Approximate values from a learned model for known or invented materials (not simulated directly)

Calculations on a (20-21) slab of hexagonal CsBa₆LiPd₂ in P6₃/mmc with ML-r2SCAN yield an E_vac − EF of 2.25 eV. With ML-r2SCAN, we obtain for trigonal MoYMn₂As₂ in P-3m1 an unscreened plasma frequency of 2.58 eV. Calculations on Ti2Ru3As2 in R3m with ML-r2SCAN yield an electron effective mass m* of 1.17 m0. With ML-r2SCAN+rVV10 with HSE06 band edges, we obtain for single-layer SnSe/Sb(0001) (remark: this method failed a lab check) an Ec − EF at the interface of 0.89 eV.